formula & symmetry & functional & hydrostatic bulk modulus [GPa] \\
\hline
AgCo$_3$Ti$_8$ & P4/mmm & ML-r2SCAN & 134 \\